Estimates, from a fitted model

ML-estimated lattice constant c [Å]:
P4/nmm ErMnOSb | 9.7
F6FeHg2O6S2 (No. 148) | 14.8
FePr3Sb5 (No. 193) | 5.7
P4/nmm NdS0.5Se0.5F | 9.6
Nb0.1Gd0.9Co5 (No. 191) | 4.34
P4/nmm GdFeSn | 6.3
CsNdO6Si2 (No. 142) | 13.3
Ba2FeO6S (No. 139) | 13.1
I4/mmm Sr2Mn3P2O2 | 18.8
CuFMnSb (No. 129) | 9.0
P63mc CaCu0.7Ag0.3Bi | 8.8
Ba2Cu2ErO8Ta (No. 123) | 12.5
EuIr2P4 (No. 130) | 7.9
Ti0.9Pr0.1B2 (No. 191) | 4.61
As7Ce2Fe9Mn3 (No. 174) | 4.58
LaAl0.09Ni0.91O3 (No. 167) | 14.4
P6/mmm TmFe6Ge6 | 7.7
P6222 Mo0.2Nb0.2Ta0.2Ti0.05Zr0.15Cr0.2Si2 | 8.4
R3m LiH3Si3N3ClO3 | 10.7
Au6Rb4Se5 (No. 190) | 7.3
Ag2CaSi2 (No. 139) | 10.6
BiCu2LiS4 (No. 121) | 11.5
B2MoNb2 (No. 127) | 3.68
B2CoFe5Lu2 (No. 127) | 4.56
Br3Cu3GdH6O6 (No. 164) | 6.7
Ge0.29Nb2As0.71N (No. 194) | 13.6
InLuPt2 (No. 194) | 8.2
I3PSe24 (No. 160) | 10.6
P-4m2 K4Nb8SiV4O34 | 6.6
Ag4Cs2H4O2Zn (No. 136) | 8.5
P42/ncm WMo4Cl6 | 10.7
H4NiRb2 (No. 136) | 9.6